hexagonal AgRhS2 in P63/mmc was studied in ML-r2SCAN, where its valence-band hole effective mass equals 1.60 m_e.